Estimated by a model fitted to DFT

Crystal; Symmetry; Case; Method; Remark; Result
monoclinic HfO2; P21/c; nearest-neighbour configuration of the Ba_Hf substitutional defect and Mo occupying one Hf site; ML-predicted HSE06; shallow levels aren't counted; 0/-1 level relative to the VBM 3.15 eV
HfZrO4; Pc; single Mn atom replacing Zr and an interstitial N atom on neighbouring sites, an ordered alloy; surrogate HSE06; shallow levels aren't counted; ε(0/-1) − E_V 2.84 eV